# Neural-network predictions for materials that may not exist

Compound	Space group	Theory	Elastic constant C44 [GPa]
Sr2Au4GaV3	P-4m2, no. 115	ML-r²SCAN	34.7
NiGaO3	P-1, no. 2	ML-r2SCAN+U	97.2
Sr2AgCo3F12	C2/m, no. 12	ML-r2SCAN+U	23.8
Mg3Ti2TaN6	P-1, no. 2	ML-r²SCAN	154.9
Ta3TiFe18Ge16	P2/m, no. 10	ML-r²SCAN	72.1
Sn2In3	C2/m	ML-r2SCAN+rVV10	11.6
InB12	I4/mmm, no. 139	ML-r²SCAN	142.4
Ca2Pd4Ga5	Fmmm, no. 69	ML-r²SCAN	39.2